{"compound": "La2Mg3SnO8", "space_group": "P-1, #2", "system": "Mg interstitial (Mg(i)), in the growth limit that most favours this defect", "method": "ML-r2SCAN with HSE06 band edges", "remark": "further charges may be stable", "formation energy (E_F = E_g/2) [eV]": 1.5}
{"compound": "AsP5", "space_group": "Cm, #8", "system": "S-on-P substitution (S(P)), in the growth limit that most favours this defect", "method": "ML-r2SCAN+rVV10 with HSE06 band edges", "remark": "further charges may be stable", "formation energy (E_F = E_g/2) [eV]": 1.0}
{"compound": "TiGeO4", "space_group": "Cmmm", "system": "Ge vacancy, in the growth that favours it most", "method": "ML-r2SCAN with HSE06 band edges", "remark": "further charges may be stable", "formation energy (E_F = E_g/2) [eV]": 5.3}
{"compound": "4M-yttrium fluoroselenide", "system": "Bi-on-Y substitution (Bi(Y)), in the growth limit that most favours this defect", "method": "ML-r2SCAN with HSE06 band edges", "remark": "further charges may be stable", "formation energy (E_F = E_g/2) [eV]": 0.5}
{"compound": "indium monosulfide (InS)", "space_group": "Pnnm, #58", "system": "Zr-on-In substitution (Zr(In))", "method": "an ML model of the study of a defect (r2SCAN, against HSE06's band edges)", "remark": "further charges may be stable", "defect formation energy for a midgap Fermi level, minimized over the allowed atomic chemical potentials [eV]": 1.6}
{"compound": "Ag2ZnSiSe4", "space_group": "I-4, #82", "system": "missing Ag atom (v(Ag)), in the growth limit that most favours this defect", "method": "ML-r2SCAN+rVV10 with HSE06 band edges", "remark": "further charges may be stable", "formation energy (E_F = E_g/2) [eV]": 0.0}
{"compound": "CaAlSiO4F", "space_group": "C2/c", "system": "H on O's site, in the growth that favours it most", "method": "ML-r2SCAN with HSE06 band edges", "remark": "further charges may be stable", "formation energy (E_F = E_g/2) [eV]": 1.7}
{"compound": "In2AlSb3", "space_group": "I-4m2, #119", "system": "Co-on-In substitution (Co(In)), in the growth limit that most favours this defect", "method": "ML-r2SCAN+rVV10 with HSE06 band edges", "remark": "further charges may be stable", "formation energy (E_F = E_g/2) [eV]": 1.6}
{"compound": "PbZrO3", "space_group": "Pbam", "system": "interstitial H", "method": "an ML model of the study of a defect (r2SCAN, against HSE06's band edges)", "remark": "further charges may be stable", "defect formation energy for a midgap Fermi level, minimized over the allowed atomic chemical potentials [eV]": 0.7}
{"compound": "magnesium pyrovanadate (Mg2V2O7)", "space_group": "P21/c, #14", "system": "O interstitial (O(i)), in the growth limit that most favours this defect", "method": "ML-r2SCAN with HSE06 band edges", "remark": "further charges may be stable", "formation energy (E_F = E_g/2) [eV]": 2.6}
{"compound": "LiPt2Se3", "space_group": "P-3m1", "system": "Li vacancy, in the growth that favours it most", "method": "ML-r2SCAN with HSE06 band edges", "remark": "further charges may be stable", "formation energy (E_F = E_g/2) [eV]": 0.3}
{"compound": "LiZn16Ga8Ag7Te32", "space_group": "Cmm2, #35", "system": "missing Ag atom (v(Ag)), in the growth limit that most favours this defect", "method": "ML-r2SCAN+rVV10 with HSE06 band edges", "remark": "further charges may be stable", "formation energy (E_F = E_g/2) [eV]": -0.1}
{"compound": "BaP10", "space_group": "Cmc21, #36", "system": "S-on-P substitution (S(P)), in the growth limit that most favours this defect", "method": "ML-r2SCAN with HSE06 band edges", "remark": "further charges may be stable", "formation energy (E_F = E_g/2) [eV]": 1.0}
{"compound": "Ag2CdSnS4", "space_group": "Pc, #7", "system": "Nd-on-Cd substitution (Nd(Cd)), in the growth limit that most favours this defect", "method": "ML-r2SCAN+rVV10 with HSE06 band edges", "remark": "further charges may be stable", "formation energy (E_F = E_g/2) [eV]": 1.0}
{"compound": "Ca2CdZnSe4", "space_group": "I-42m, #121", "system": "missing Ca atom (v(Ca)), in the growth limit that most favours this defect", "method": "ML-r2SCAN+rVV10 with HSE06 band edges", "remark": "further charges may be stable", "formation energy (E_F = E_g/2) [eV]": 1.5}
{"compound": "Ho3ScO6", "space_group": "R-3, #148", "system": "interstitial H atom (H(i))", "method": "an ML model of the study of a defect (r2SCAN, against HSE06's band edges)", "remark": "further charges may be stable", "defect formation energy for a midgap Fermi level, minimized over the allowed atomic chemical potentials [eV]": 1.2}